compound  space group  system  functional  site-exchange energy for two neighboring atoms [eV]
orthorhombic ordered Mg0.5Cd0.5As2  P222_1, orthorhombic  Mg–Cd antisite pair, charge: 0  ML-r²SCAN+rVV10  0.07
Ti3NiRh4Pb5  R3m  Ni and Ti on each other's sites, charge: 0  ML-r2SCAN meta-GGA  0.89
rhombohedral GaSbPd  R-3c, rhombohedral  Pd–Ga antisite pair, charge: 0  ML-r2SCAN meta-GGA  1.18
orthorhombic Ba6Pr2YAs3S6  Immm, orthorhombic  S–As antisite pair, charge: 0  ML-r²SCAN+rVV10  0.30
Ra2OBrF  P3m1  F and Br on each other's sites, charge: 0  ML-r²SCAN+rVV10  1.32
orthorhombic FeB  Cmcm, orthorhombic  B–Fe antisite pair, charge: 0  ML-r2SCAN meta-GGA  4.71
hexagonal In3Zr6N4  P-6m2, hexagonal  Zr–In antisite pair, charge: 0  ML-r2SCAN meta-GGA  2.78
tetragonal SrZn4Si3  P4/mmm, tetragonal  Si–Sr antisite pair, charge: 0  ML-r2SCAN meta-GGA  4.16
tetragonal AgBe2GaSe4  I-42m, tetragonal  Ag–Be antisite pair, charge: 0  ML-r2SCAN meta-GGA  0.35
triclinic BiNiVO5  P-1, triclinic  Bi–Ni antisite pair, charge: 0  ML-r²SCAN+U  2.08
rhombohedral PtS2  R-3m, rhombohedral  Pt–S antisite pair, charge: 0  ML-r²SCAN+rVV10  3.45
cubic Y3TlN  Pm-3m, cubic  Tl–Y antisite pair, charge: 0  ML-r2SCAN meta-GGA  5.36
Hf23Zr6CrC9  P1  Hf and Cr on each other's sites, charge: 0  ML-r2SCAN meta-GGA  0.77
LaPm2Sc5CdSn2  Amm2  Pm and Sc on each other's sites, charge: 0  ML-r2SCAN meta-GGA  0.19
orthorhombic Bi2CuAl8O16  Pbcn, orthorhombic  Cu–Bi antisite pair, charge: 0  ML-r2SCAN meta-GGA  2.11
orthorhombic Ca2ScS4  Cmmm, orthorhombic  Sc–Ca antisite pair, charge: 0  ML-r2SCAN meta-GGA  0.40
hexagonal LiBaYS3  P6_3/m, hexagonal  Ba–Li antisite pair, charge: 0  ML-r2SCAN meta-GGA  3.12
trigonal ordered HgTe0.2Se0.8  P3m1, trigonal  Hg–Te antisite pair, charge: 0  ML-r2SCAN meta-GGA  1.12
hexagonal NaTi4Cr3S12  P-62m, hexagonal  Cr–Ti antisite pair, charge: 0  ML-r2SCAN meta-GGA  0.18
rhombohedral Ti3SiTe4  R3m, rhombohedral  Si–Ti antisite pair, charge: 0  ML-r²SCAN+rVV10  2.24
hexagonal YMn6Ge6  P6/mmm, hexagonal  Ge–Mn antisite pair, charge: 0  ML-r2SCAN meta-GGA  2.37
Sc3MnBi3Si2  P-62m  Bi and Mn on each other's sites, charge: 0  ML-r2SCAN meta-GGA  1.60
orthorhombic BaAuIn  Pnma, orthorhombic  Au–In antisite pair, charge: 0  ML-r2SCAN meta-GGA  0.45
hexagonal ScNbSnC  P-6m2, hexagonal  C–Sn antisite pair, charge: 0  ML-r2SCAN meta-GGA  4.60
orthorhombic Mg3Ga4NiMo4  Pmm2, orthorhombic  Mo–Ni antisite pair, charge: 0  ML-r2SCAN meta-GGA  1.44
Pd5Mn3  Pmma  Mn and Pd on each other's sites, charge: 0  ML-r2SCAN meta-GGA  0.28
tetragonal Ta2RaO6  P4_2/mnm, tetragonal  Ta–Ra antisite pair, charge: 0  ML-r²SCAN+U  4.90
orthorhombic BaLaAg4  Pmmm, orthorhombic  La–Ba antisite pair, charge: 0  ML-r2SCAN meta-GGA  -0.06
monoclinic CrCu4Rh3Se8  P2_1/m, monoclinic  Rh–Cu antisite pair, charge: 0  ML-r2SCAN meta-GGA  1.05
tetragonal Zr3Cu4  I4/mmm, tetragonal  Cu–Zr antisite pair, charge: 0  ML-r2SCAN meta-GGA  2.03
cubic FeIr3  Pm-3m, cubic  Fe–Ir antisite pair, charge: 0  ML-r2SCAN meta-GGA  0.15
Y2Rh2Au  Cmmm  Y and Rh on each other's sites, charge: 0  ML-r2SCAN meta-GGA  2.74